compound, symmetry, method, interband contribution to ε2 at 0.75 eV
AuPdCaPr, Pmmm, ML-r2SCAN, 23